# Output of a DFT surrogate for known or invented materials

Task: estimate the ML-DFT-r2SCAN result for amorphous (SiO2)0.726(Al2O3)0.274 (remark: a learned potential made the glass).
Answer: estimated energy gap including band tails 4.64 eV